Learned estimates of DFT results for possibly hypothetical materials (not first-principles results)

crystal; symmetry; theory; remark; highest phonon wavenumber at q = 0 (without LO–TO splitting) [cm^-1]
tetragonal intermetallic Ti2Co2Sn; P42/mnm; ML-r²SCAN; without LO-TO splitting; 292
orthorhombic Cd9Te7Se2; F222; ML-r²SCAN; without LO-TO splitting; 183
Na2Sr2Zn2GeO6; C2/m; ML-r²SCAN; without LO-TO splitting; 673
KNa2As; Pmmn; ML-r²SCAN; without LO-TO splitting; 195
orthorhombic barium magnesium indium phosphide BaMgIn2P6; Cmm2; ML-r²SCAN; without LO-TO splitting; 434
cubic Sn2Rb10Ge3F30; I213; ML-r²SCAN; without LO-TO splitting; 643
monoclinic MnZn2Te3Ge8; C2; ML-r2SCAN+U; without LO-TO splitting; 246
orthorhombic BaNi2FeP3O12; Imma; ML-r2SCAN+U; without LO-TO splitting; 1156
orthorhombic scandium platinum silicide ScPtSi; Pnma; ML-r²SCAN; without LO-TO splitting; 391
monoclinic gadolinium molybdenum oxide GdMoO4; C2/c; ML-r2SCAN+U; without LO-TO splitting; 807
triclinic BaPdI4O12; P1; ML-r2SCAN+rVV10; without LO-TO splitting; 824
orthorhombic YLaTeO6; P212121; ML-r2SCAN+U; without LO-TO splitting; 737